These calculated values have been blurred a little, so none is exact.

Based on approximate r²SCAN, the minimum energy found with respect to the nearest pair for charge -2 and defect–defect distance 4.36 Å for Al on Si's site next to Sc on Si's site in 4H-SiC (P63mc) is estimated at -0.25 eV.
The table lists the approximate r²SCAN minimum energy found with respect to the nearest pair for charge +1 and defect–defect distance 3.53 Å for a fluorine–aluminum defect pair (F(O)–Al(Ga)) in β-Ga2O3 (C2/m) as 0.14 eV.
Note that the approximate r²SCAN minimum energy found with respect to the nearest pair for charge -1 and defect–defect distance 4.64 Å for an oxygen–lanthanum divacancy (V(O)–V(La)) in rhombohedral LaAlO3 (R-3c) is 0.0 eV.
Based on approximate r²SCAN, the minimum energy found with respect to the nearest pair for charge -2 and defect–defect distance 4.71 Å for O on As's site next to a vacancy of Al in zinc-blende AlAs (F-43m) is estimated at 1.48 eV.
The value we adopt for the approximate r²SCAN minimum energy found with respect to the nearest pair for charge -2 and defect–defect distance 4.07 Å of Al on Hf's site next to N on O's site in HfO2 (Pca21) is about -0.32 eV.
Approximate r²SCAN | an arsenic–aluminum defect pair (As(N)–Al(Ga)) in alpha-GaN | minimum energy found with respect to the nearest pair for charge 0 and defect–defect distance 3.73 Å | about -0.20 eV
For reference, the approximate r²SCAN minimum energy found with respect to the nearest pair for charge 0 and defect–defect distance 5.45 Å for a nitrogen–indium defect pair (N(Si)–In(Si)) in c-Si is 1.57 eV.
The approximate r²SCAN functional places the minimum energy found with respect to the nearest pair for charge -4 and defect–defect distance 4.34 Å for N on O's site next to a vacancy of Al in rhombohedral LaAlO3 (R-3c) at about -0.7 eV.
Note on a vacancy–zirconium defect pair (V(O)–Zr(Hf)) in monoclinic HfO2: minimum energy found with respect to the nearest pair for charge +2 and defect–defect distance 3.57 Å with approximate r²SCAN is 0.05 eV.
This section concerns a hafnium–chlorine defect pair (Hf(Al)–Cl(O)) in alpha-Al2O3, whose minimum energy found with respect to the nearest pair for charge +2 and defect–defect distance 3.22 Å in approximate r²SCAN is -0.30 eV.
The entry for a tin–carbon defect pair (Sn(Hf)–C(O)) in baddeleyite-type HfO2 records the approximate r²SCAN minimum energy found with respect to the nearest pair for charge -2 and defect–defect distance 4.45 Å as 0.67 eV.
The approximate r²SCAN data give the minimum energy found with respect to the nearest pair for charge 0 and defect–defect distance 4.89 Å for F on O's site next to La on Hf's site in HfSiO4 (I41/amd) as 0.29 eV.
Density functional theory with approximate r²SCAN puts the minimum energy found with respect to the nearest pair for charge -2 and defect–defect distance 3.61 Å for a carbon–carbon defect pair (C(N)–C(N)) in cubic BN at about -0.23 eV.
Note on a magnesium–boron defect pair (Mg(Si)–B(Si)) in β-Si3N4: minimum energy found with respect to the nearest pair for charge -3 and defect–defect distance 3.89 Å with approximate r²SCAN is -0.1 eV.
For the minimum energy found with respect to the nearest pair for charge -2 and defect–defect distance 4.7 Å for a vacancy–tellurium defect pair (V(Ga)–Te(As)) in zinc-blende GaAs, the approximate r²SCAN value is about 0.56 eV.
Turning to a selenium–gallium defect pair (Se(Si)–Ga(Si)) in diamond cubic Si, the approximate r²SCAN minimum energy found with respect to the nearest pair for charge +1 and defect–defect distance 3.85 Å amounts to 0.83 eV.
For a system consisting of a scandium–nitrogen defect pair (Sc(Mg)–N(O)) in rock-salt MgO, the approximate r²SCAN minimum energy found with respect to the nearest pair for charge 0 and defect–defect distance 4.7 Å is about 0.76 eV.
